According to ML-r2SCAN shifted to the HSE06 gap, KAuTa₂S₄ in R3m has an ideal solar cell efficiency for a 0.5 μm thick absorber with direct absorption only of 12.3 %.
According to ML-r2SCAN shifted to the HSE06 gap with spin–orbit coupling, K₄UO₅ in I4/m has an ideal solar cell efficiency for a 0.5 μm thick absorber with direct absorption only of 0.1 %.
At the ML-r2SCAN+U shifted to the HSE06 gap level, Ca₂CoVO₇ in Cm shows an ideal solar cell efficiency for a 0.5 μm thick absorber with direct absorption only of 13.2 %.
According to ML-r2SCAN+rVV10 shifted to the HSE06 gap, Ge₅H₉NO₂ in P2₁2₁2₁ has an ideal solar cell efficiency for a 0.5 μm thick absorber with direct absorption only of 0.3 %.
According to ML-r2SCAN shifted to the HSE06 gap, NaAgPtCl₆ in P3̄1c has an ideal solar cell efficiency for a 0.5 μm thick absorber with direct absorption only of 7.5 %.
According to ML-r2SCAN+rVV10 shifted to the HSE06 gap, Fr₆HF₅ in Cmc2₁ has an ideal solar cell efficiency for a 0.5 μm thick absorber with direct absorption only of 0.0 %.
According to ML-r2SCAN+U shifted to the HSE06 gap, CaMnSn2O6 in P42mc has an ideal solar cell efficiency for a 0.5 μm thick absorber with direct absorption only of 4.8 %.
At the ML-r2SCAN shifted to the HSE06 gap level, Mg2Zn2SiGe3P8 in P21/c shows an ideal solar cell efficiency for a 0.5 μm thick absorber with direct absorption only of 13.5 %.
According to ML-r2SCAN shifted to the HSE06 gap, Rb₃CeF₇ in Cm has an ideal solar cell efficiency for a 0.5 μm thick absorber with direct absorption only of 0.0 %.
According to ML-r2SCAN+U shifted to the HSE06 gap, Fr₂NaVF₆ in R3̄m has an ideal solar cell efficiency for a 0.5 μm thick absorber with direct absorption only of 0.1 %.
According to ML-r2SCAN shifted to the HSE06 gap, Rb₃Mg₂F₇ in I4/mmm has an ideal solar cell efficiency for a 0.5 μm thick absorber with direct absorption only of 0.0 %.
At the ML-r2SCAN shifted to the HSE06 gap level, KSrB5O9 in P21/c shows an ideal solar cell efficiency for a 0.5 μm thick absorber with direct absorption only of 0.0 %.